Output of a DFT surrogate for real and hypothetical materials (not calculations)

Calculations on Ba9Sn11O30(100) (P1) with ML-r2SCAN+U yield a surface energy per unit area of 1.17 J/m².